Estimated by a model fitted to DFT

| Crystal | Space group | Case | Theory | Remark | Result |
|---|---|---|---|---|---|
| HfO2 | Pca21 | mobile interstitial Ru in charge state +1, polar orthorhombic | ML-estimated r2SCAN | - | long-range migration barrier 2.5 eV |
| ZnTe | - | interstitial Sn atoms carrying total charge -2, zinc-blende | estimated r2SCAN | - | diffusion barrier 0.89 eV |
| 4H-SiC | - | Sc_Si-Cl_i complex | ML-estimated HSE06 | - | energy gain upon Sc_Si(-1) + Cl_i(-1) → Sc_Si–Cl_i(-2) 0.29 eV |
| α-Al2O3 | - | substitutional Ge on the Al site as a nearest neighbour of Be at a site normally held by Al | estimated HSE06 | - | binding energy associated with Be_Al(+1) + Ge_Al(+1) → Be_Al–Ge_Al(+2) -0.12 eV |
| Si | Fd-3m | Cd migration by the vacancy mechanism, diamond-cubic, on Si's site, paired with a vacancy of Si, charge -2 | ML-r2SCAN | - | rate-limiting migration barrier 1.83 eV |
| ZB GaAs | - | complex of an In_Ga substitution and interstitial F | estimated HSE06 | - | binding energy evaluated at mid-gap 0.04 eV |
| monoclinic ZrO2 | - | Sb_Zr-Si_Zr pair | ML-HSE06 | shallow levels aren't counted | thermodynamic +2/+1 level above the valence band 0.57 eV |
| wurtzite AlN | - | C_Al-Fe_Al pair | estimated HSE06 | - | binding energy for C_Al(-2) + Fe_Al(-1) → C_Al–Fe_Al(-3) 0.18 eV |
| wurtzite GaN | - | complex of interstitial Ga and a Na interstitial | ML-predicted HSE06 | shallow levels aren't counted | +4/+2 charge-state transition energy above the VBM 1.55 eV |